Surrogate-model predictions

| crystal | functional | remark | work of separation [J/m²] |
|---|---|---|---|
| orthorhombic ScAlN2(110) [wurtzite (10-10)] with a TaN(11-20) [P-62m] overlayer | ML-predicted r²SCAN+rVV10 | this method failed a lab check: work of separation | 1.79 |
| Pt(001) on B-ended MgB2(0001) (aluminium diboride structure) | ML-predicted r²SCAN+rVV10 | this method has passed no lab check, and failed one on pairs that react | 4.9 |
| rhombohedral LaAlO3(11-20) with a rhombohedral BiAlO3(11-20) overlayer | ML-predicted r²SCAN+rVV10 | - | 3.66 |
| Ag(001) on top of Nb-terminated aluminium diboride-structured NbB2(0001) | ML-predicted r²SCAN+rVV10 | this method has passed no lab check, and failed one on pairs that react | 3.22 |
| orthorhombic Li2PdO2(011) with a cubic LaB6(111) overlayer | ML-predicted r²SCAN+rVV10 | this method failed a lab check: work of separation | 1.03 |
| hexagonal LaBr3(10-10) with a CaCu5-type ThIr5(0001) overlayer | ML-predicted r²SCAN+rVV10 | this method failed a lab check: work of separation | 0.8 |
| P6/mmm ZrB2(0001) on Fd-3m HfMo2(111) | ML-predicted r²SCAN+rVV10 | - | 8.12 |
| orthorhombic FeP2(101) with a tetragonal ZrS(001) overlayer | ML-predicted r²SCAN+rVV10 | this method failed a lab check: work of separation | 1.58 |
| orthorhombic ZnSb(100) with a bcc Mo(100) overlayer | ML-predicted r²SCAN+rVV10 | this method failed a lab check: work of separation | 3.04 |
| pyrite-type PdAs2(110) with an orthorhombic V2B3(010) overlayer | ML-predicted r²SCAN+rVV10 | - | 3.39 |
| tetragonal NbPd3(101) with a hexagonal Co(10-11) overlayer | ML-predicted r²SCAN+rVV10 | - | 4.88 |
| Im-3m Li(100) on Pm-3m YbPd(110) | ML-predicted r²SCAN+rVV10 | - | 1.33 |
| cubic GaAs(110) with a cubic BaNbO3(100) overlayer | ML-predicted r²SCAN+rVV10 | this method failed a lab check: work of separation | 0.88 |
| orthorhombic BaAg2(112) with a β-Mo2N(001) overlayer | ML-predicted r²SCAN+rVV10 | - | 1.96 |
| kagome CoSn(10-10) with a hexagonal PtSn(10-10) overlayer | ML-predicted r²SCAN+rVV10 | - | 2.74 |
| rhombohedral Bi(0001) with a cubic VH2(111) overlayer | ML-predicted r²SCAN+rVV10 | - | 0.6 |